Machine-learning estimates, not calculations

Within ML-predicted r2SCAN+rVV10, tetragonal TiGa3(101) on top of D8m W5Si3(100) is found to have a work of separation of 2.89 J/m².
Within ML-predicted r2SCAN+rVV10, P63mc KSnAs(10-10) on P4/nmm PrOCl(001) is found to have a work of separation of 0.34 J/m².
Within ML-predicted r2SCAN+rVV10, Ni(111) on YTaO4(−111) (M′-fergusonite structure) (remark: this method failed a lab check: a work of adhesion's change between two substrates) is found to have a work of separation of 1.29 J/m².
Within ML-predicted r2SCAN+rVV10, cubic PtAl(100) on top of orthorhombic SrSi6N8(100) (remark: this method failed a lab check: work of separation) is found to have a work of separation of 2.59 J/m².
P63/mmc Ti2InN(0001) on Fm-3m Pd(110) was studied in ML-predicted r2SCAN+rVV10, where its work of separation equals 5.31 J/m².
Within ML-predicted r2SCAN+rVV10, R-3m RbHoSe2(0001) on P63mc ZnS(10-10) [4H polytype] is found to have a work of separation of 0.22 J/m².
Within ML-predicted r2SCAN+rVV10, L-Mg2NF(101) on top of cubic PbS(111) is found to have a work of separation of 0.46 J/m².
orthorhombic CoGe2(110) on top of γ-Ni(110) was studied in ML-predicted r2SCAN+rVV10, where its work of separation equals 4 J/m².
cubic C(100) on top of hexagonal MgTe(11-20) was studied in ML-predicted r2SCAN+rVV10, where its work of separation equals 2.36 J/m².
Within ML-predicted r2SCAN+rVV10, orthorhombic Zr3AlN(021) on top of cubic LaPb3(100) is found to have a work of separation of 2.27 J/m².
Within ML-predicted r2SCAN+rVV10, Pm-3m AuZn(110) on I4/mmm Y2BiO2(103) is found to have a work of separation of 1.3 J/m².
P6/mmm YB2(11-20) on Fm-3m Cu(110) was studied in ML-predicted r2SCAN+rVV10, where its work of separation equals 3.22 J/m².